C2/c Lu2SiO5(11-1) on R-3m HgIn(01-12) was studied in ML-r2SCAN+rVV10 (remark: this method failed a lab check), where its interfacial work of separation equals 0.9 J/m^2.

A dilute Mn solute in Bi (R-3m) was studied in ML-r2SCAN+rVV10, where its impurity solution energy relative to its pure element equals 1.0 eV.

a ScAu/CdTe(001) Schottky contact was studied in ML-r2SCAN with HSE06 band edges (remark: this method failed a lab check), where its Schottky barrier Φn equals 0.2 eV.

Within ML-r2SCAN+rVV10, AlB₂(101̄1) with an Al(100) overlayer, lattice match 4 (remark: this method failed a lab check) is found to have an interfacial work of separation of 2.0 J/m^2.

AlGeS3 (P-31m) was studied in ML-r2SCAN and r2SCAN+rVV10, where its static k value equals 10.

An iron atom occupying a niobium lattice site in scandium orthoniobate (No. 15) was studied in ML-HSE06 (remark: further charges may be stable), where its ε(+1/0) − Ev equals 0.7 eV.

A neutral tellurium vacancy defect in CaGd₂Te₄ (No. 122) (Te-rich growth conditions) was studied in ML-r2SCAN+rVV10, where its ΔEf equals 3.5 eV.

AlAs0.5P0.5/In0.0625Ga0.9375As on AlP0.6875Sb0.3125(001) was studied in ML-HSE06 with spin–orbit coupling (remark: this method failed a lab check), where its conduction band offset (second layer relative to the first layer) equals 0.0 eV.

Within ML-r2SCAN+rVV10, AsGeMgP(012) surface (No. 24) is found to have an ionization potential (IP) of 5.3 eV.

Within ML-r2SCAN+rVV10, amorphous Sb27Ge25As11S37 (remark: a learned potential made the glass) is found to have a Young's modulus (Y) of 30 GPa.

Within ML-r2SCAN, BiF₇Ti (No. 4) is found to have a high-frequency dielectric constant ε∞ (r2SCAN) of 2.9.

Within ML-r2SCAN+rVV10, SiTe₂Y₃ (No. 139) is found to have a bulk modulus of 65 GPa.

Within ML-r2SCAN, As₂O₉Ra₄ (No. 164) is found to have an estimated energy band gap of 3.2 eV.

CeCl₁₁Li₂Pa₂Se (No. 12) was studied in ML-r2SCAN+rVV10 and HSE06, where its static k value equals 8.

BaOs₂Re₂Si₄ (No. 12) was studied in ML-r2SCAN, where its enthalpy of formation equals -0.3 eV atom⁻¹.

Within ML-r2SCAN+rVV10, Fe(110) on top of rhenium diboride-structured ReB₂(101̄0) (remark: this method failed a lab check) is found to have an interfacial work of separation of 5.1 J/m^2.

C₁₆H₂₀S₂ (No. 20) was studied in ML-r2SCAN+rVV10, where its static k value equals 3.6.

Li4Mg4AlGa3P8 (Cc) was studied in ML-r2SCAN+rVV10 (remark: without LO-TO splitting), where its highest phonon wavenumber at q = 0 (without LO–TO splitting) equals 449 1/cm.

Ca₂Rh₃Zn (No. 99) was studied in ML-r2SCAN, where its plasma frequency equals 3.8 eV.

Within an ML model of a dielectric-dependent hybrid with spin–orbit coupling, a La₀.₅Bi₀.₅Lu₀.₅Y₀.₅O₃/BaZrₓSn₁₋ₓO₃ (x = 0.75) heterostructure, strained to BaZrO₃ (001) (remark: this method failed a lab check) is found to have a conduction band offset (second layer relative to the first layer) of 0.4 eV.

BaPd₂Rh (No. 160) was studied in ML-r2SCAN, where its plasma frequency equals 3.1 eV.

Within ML-r2SCAN+U, CoO₆RhSr (No. 1) (remark: without LO-TO splitting) is found to have a highest phonon wavenumber at q = 0 (without LO–TO splitting) of 708 1/cm.

Within ML-r2SCAN, CuFS₃Ta (No. 2) (remark: without LO-TO splitting) is found to have a highest phonon wavenumber at q = 0 (without LO–TO splitting) of 515 1/cm.

Within ML-r2SCAN, AuGaNa₂ (No. 123) is found to have a plasma frequency of 6.5 eV.

a-AsSbTeSe (atomic ratio As:Sb:Te:Se = 21:30:11:38) was studied in ML-r2SCAN with HSE06's shift (remark: a learned potential made the glass; this method failed a lab check), where its estimated E_Tauc equals 1.0 eV.

Within ML-r2SCAN with HSE06's shift, a-Ti–Zr–La–O (12.6 at.% Ti, 12.3 at.% Zr, 10.2 at.% La and 65 at.% O) (remark: a learned potential made the glass; this method failed a lab check) is found to have an estimated E_Tauc of 4.5 eV.

AuPdZr₄ (No. 12) was studied in ML-PBEsol with spin–orbit coupling, where its electrical resistivity at 300 K equals 35 μΩ·cm.

Within ML-r2SCAN with hybrid band edges, a 1L MoSe₂ channel with a Sc₀.₇Zn₀.₃O₁.₃₅ dielectric (remark: a learned potential made the glass; this method failed a lab check) is found to have a conduction-band offset ΔEc (insulator relative to the semiconductor) of 2.1 eV.

Ac2Al16Zn22Cr8Fe3 (Fm-3m) was studied in ML-r2SCAN, where its plasma frequency equals 1.9 eV.

C8H8EuSO9 (P-1) was studied in ML-r2SCAN+rVV10, where its mh* equals 10 m₀.

Within ML-r2SCAN+rVV10, a-LuGeSe (atomic ratio Lu:Ge:Se = 35:46:19) (remark: a learned potential made the glass) is found to have a Young's modulus (Y) of 69 GPa.

Within ML-r2SCAN+rVV10, the NbN(100)–1L SnO interface is found to have a Wad (unrelaxed) of 1.2 J/m^2.